Machine-learning estimates, not calculations

Within ML-estimated r2SCAN+rVV10, I4/mcm Ta5Si3(110) on P6/mmm ThNi2(10-11) is found to have a work of separation W_sep of 3.79 J m⁻².
a pyrochlore Bi2Ru2O7 (111)/hexagonal CaAgAs (0001) junction was studied in ML-estimated r2SCAN+rVV10 (remark: this method failed a lab check: work of separation), where its work of separation W_sep equals 1.63 J m⁻².
Within ML-estimated r2SCAN+rVV10, a cubic GaSb (110)/tetragonal AgInSe2 (101) junction is found to have a work of separation W_sep of 0.66 J m⁻².
the Ag (111)/KTaO3 (110) interface was studied in ML-estimated r2SCAN+rVV10 (remark: this method failed a lab check: a work of adhesion's change between two substrates), where its work of separation W_sep equals 0.63 J m⁻².
a tetragonal Ta2Si (101)/rhombohedral CsICl2 (01-12) junction was studied in ML-estimated r2SCAN+rVV10 (remark: this method failed a lab check: work of separation), where its work of separation W_sep equals 2.12 J m⁻².
Within ML-estimated r2SCAN+rVV10, a TiO2 (100) (P4_2/mnm)/tetragonal Ba2PbO4 (110) junction is found to have a work of separation W_sep of 1.16 J m⁻².
a hexagonal Hf5Si3 (0001)/hexagonal La (0001) junction was studied in ML-estimated r2SCAN+rVV10, where its work of separation W_sep equals 2.74 J m⁻².
P-6m2 WC(10-10) on Fm-3m NaCl(100) was studied in ML-estimated r2SCAN+rVV10 (remark: this method failed a lab check: work of separation), where its work of separation W_sep equals 0.36 J m⁻².
the Rh (001)/V-terminated V3Si (111) interface was studied in ML-estimated r2SCAN+rVV10 (remark: this method has passed no lab check, and failed one on pairs that react), where its work of separation W_sep equals 5.75 J m⁻².
a tetragonal FePd (001)/cubic Laves phase PrPt2 (110) junction was studied in ML-estimated r2SCAN+rVV10, where its work of separation W_sep equals 3.63 J m⁻².
Within ML-estimated r2SCAN+rVV10, a rutile IrO2 (110)/cubic InAs (100) junction (remark: this method failed a lab check: work of separation) is found to have a work of separation W_sep of 2.1 J m⁻².
Within ML-estimated r2SCAN+rVV10, the Y (0001)/LiTaO3 (11−20) interface (remark: this method failed a lab check: a work of adhesion's change between two substrates) is found to have a work of separation W_sep of 2.36 J m⁻².
a hexagonal ScTe (10-11)/hexagonal NbN (10-12) junction was studied in ML-estimated r2SCAN+rVV10, where its work of separation W_sep equals 2.39 J m⁻².
Within ML-estimated r2SCAN+rVV10, a rhombohedral Al2O3 (01-12)/tetragonal BaTe3 (100) junction is found to have a work of separation W_sep of 0.32 J m⁻².
Within ML-estimated r2SCAN+rVV10, a Td-WTe2 (001)/cubic InAs (110) junction (remark: this method failed a lab check: work of separation) is found to have a work of separation W_sep of 0.24 J m⁻².
Within ML-estimated r2SCAN+rVV10, a hexagonal Mg (0001)/orthorhombic PbO (100) junction (remark: this method failed a lab check: work of separation) is found to have a work of separation W_sep of 0.31 J m⁻².